ML estimates for known or invented materials (not first-principles results):

formula & functional & remark & per-atom formation energy [eV per atom] \\
\hline
non-crystalline Ge0.27Te0.32Se0.41 & ML-r²SCAN+rVV10 & a learned potential made the glass & -0.08 \\
amorphous Mg95Al5 oxide & ML-r²SCAN+rVV10 & a learned potential made the glass & -2.83 \\
a-Fe0.51Co0.38Si0.11 & ML-r2SCAN & a learned potential made the glass & -0.02 \\
non-crystalline SiAlOxNy (Si:Al = 69:31, O:N = 91:9) & ML-r²SCAN+rVV10 & a learned potential made the glass & -2.81 \\
non-crystalline C-H (41 at.% H, balance C, 1.679 g/cc) & ML-r²SCAN+rVV10 & a learned potential made the glass & 0.15 \\
non-crystalline W0.65Si0.35O2.65 & ML-r²SCAN+rVV10 & a learned potential made the glass & -2.42 \\
amorphous Ge46Si9Te28Se17 & ML-r²SCAN+rVV10 & a learned potential made the glass & 0.01 \\
non-crystalline SiMgOxNy (Si:Mg = 69:31, O:N = 70:30) & ML-r²SCAN+rVV10 & a learned potential made the glass & -2.36 \\
amorphous C64Y29Pd7 at 1.739 g/cm³ & ML-r²SCAN+rVV10 & a learned potential made the glass & -0.12 \\
non-crystalline Sn0.43Te0.35S0.22 & ML-r²SCAN+rVV10 & a learned potential made the glass & -0.18 \\
non-crystalline Al0.77Ba0.23O1.385 & ML-r²SCAN+rVV10 & a learned potential made the glass & -3.26 \\
non-crystalline Ge0.42Sb0.15S0.43 & ML-r²SCAN+rVV10 & a learned potential made the glass & -0.11 \\
amorphous Ga58As8S34 & ML-r²SCAN+rVV10 & a learned potential made the glass & -0.40 \\
amorphous Fe82B15Hf3 & ML-r2SCAN & a learned potential made the glass & 0.05 \\
non-crystalline Al0.42Sr0.31Si0.27O1.48 & ML-r²SCAN+rVV10 & a learned potential made the glass & -3.23 \\
non-crystalline Te0.78Mg0.12Zr0.1O1.88 & ML-r²SCAN+rVV10 & a learned potential made the glass & -1.50 \\
amorphous Si79B11Y10 oxynitride with 80% N & ML-r²SCAN+rVV10 & a learned potential made the glass & -1.47 \\
non-crystalline Ga–Se–S (40 at.% Ga, 10 at.% Se and 50 at.% S) & ML-r²SCAN+rVV10 & a learned potential made the glass & -0.66 \\
non-crystalline Ge0.05As0.04Sb0.12S0.79 & ML-r²SCAN+rVV10 & a learned potential made the glass & -0.04 \\
a-Co0.75Hf0.09B0.16 & ML-r2SCAN & a learned potential made the glass & -0.03 \\
a-W0.86Zn0.14 & ML-r2SCAN & a learned potential made the glass & 0.44 \\
amorphous In70Ga17P13 oxide & ML-r²SCAN+rVV10 & a learned potential made the glass & -1.96 \\
amorphous Si37Sr36Mo27 oxide & ML-r²SCAN+rVV10 & a learned potential made the glass & -2.94 \\
non-crystalline Hf0.92Zr0.04La0.04O1.98 & ML-r²SCAN+rVV10 & a learned potential made the glass & -3.74 \\
non-crystalline La0.58Mg0.42O1.29 & ML-r²SCAN+rVV10 & a learned potential made the glass & -3.32 \\
amorphous Fe62B24Co14 & ML-r2SCAN & a learned potential made the glass & 0.00 \\
amorphous Y44Ag8S32Te16 & ML-r²SCAN+rVV10 & a learned potential made the glass & -1.55 \\
amorphous Nb37Zr35B24Na4 oxide & ML-r²SCAN+rVV10 & a learned potential made the glass & -3.04 \\
non-crystalline As0.09Sb0.26S0.65 & ML-r²SCAN+rVV10 & a learned potential made the glass & -0.12 \\
non-crystalline Sn0.63Zr0.3Zn0.07O1.93 & ML-r²SCAN+rVV10 & a learned potential made the glass & -2.31 \\
non-crystalline Si0.78Hf0.17B0.05O1.975 & ML-r²SCAN+rVV10 & a learned potential made the glass & -3.05 \\
non-crystalline Sn0.29C0.55H0.16 (2.476 g/cc) & ML-r²SCAN+rVV10 & a learned potential made the glass & 0.34 \\